Estimates, from a fitted model

Columns: ML-estimated polycrystalline bulk modulus [gigapascals]; ML-estimated melting point [kelvin]; ML-estimated thermal conductivity [W m⁻¹ K⁻¹]
C2Re3 400, 2787, 38.8
Ta0.8W0.2 (Im-3m, No. 229) 212, 3121, 52
Na2S4Sb 20.0, 718, 1.08
MnGeSe4 30.7, 941, 1.98
CoOSb 147, 1418, 6.3
C2/c NaCo(SiO3)2 122, 1576, 5.3
Pnnm Co3S2O8 74, 1162, 2.83
Br2MnO6 21.5, 539, 2.35
Y2Co2O5 144, 1917, 3.21
CeIn2IrSn3 80, 1296, 11.2
Br4FTa 10.5, 489, 0.74
C6Gd 144, 2236, 28.1
La2Si3 76, 1720, 9.0
YbRh2P2 165, 1769, 16.0
Sr0.26Zn1.74O2 120, 1868, 5.4
S12Tl4Y 22.8, 804, 0.68
Ti0.98V0.06Zn1.92O4 164, 1672, 2.52
Au3Ta 192, 1670, 38.2
NiCr0.3Fe0.7O2 166, 1758, 4.16
Ca2CoH6 56, 1277, 5.5
Zr2.86N3.83O0.17 214, 2564, 5.5
Cu2Ge2Hg3O12S 74, 1081, 1.67
I3O9Sb 35.8, 767, 1.85
AuB4 200, 1731, 39.8
O4PSi 47.1, 1039, 6.5
ErAu1.5Pt1.5 157, 1925, 32.7
CuFe2 136, 1344, 57
ClH2 4.58, 141, 3.12
BaTe0.4Se0.6 37.1, 1962, 3.31
Ga2Mg3O18Si6 (P6/mcc, No. 192) 154, 1872, 6.1
B6S 180, 2425, 66
LaGe10Ru2 105, 1211, 4.53